Formula  Space group  Functional  Index of refraction along c at a wavelength of 589 nm
Na4CrN3  C2/c  ML-r²SCAN shifted to the HSE06 gap  2.28
Br5Pb2Rb  #140  ML-r²SCAN shifted to the HSE06 gap + SOC  2.27
scandium oxyfluoride  #14  ML-r²SCAN shifted to the HSE06 gap  1.82
Tl8H5Br2NO  P-1  ML-r²SCAN+rVV10 shifted to the HSE06 gap  3.07
C8H10FeO4  P-1  ML-r²SCAN+rVV10 shifted to the HSE06 gap  1.75
Ca6YAl3N8  Cmcm  ML-r²SCAN shifted to the HSE06 gap  2.33
CF6LiMg  #102  ML-r²SCAN+U shifted to the HSE06 gap  1.38
Rb8GeI6Br3Cl  I4mm  ML-r²SCAN+rVV10 shifted to the HSE06 gap  1.81
Li4Zr2Ge3O12  R-3c  ML-r²SCAN shifted to the HSE06 gap  1.76
Cl6NiSn  #38  ML-r²SCAN+U+rVV10 shifted to the HSE06 gap  1.91
Ca3TaAs3O  I-42d  ML-r²SCAN+rVV10 shifted to the HSE06 gap  3.44
CdF10FeRbW  #82  ML-r²SCAN+U shifted to the HSE06 gap  1.56